Estimated by a model fitted to DFT

With ML-HSE06, we obtain for the Ga_Al–Si_La center in rhombohedral lanthanum aluminate an E_b (neutral pair from neutral constituents, > 0 is attractive) of 0.12 eV.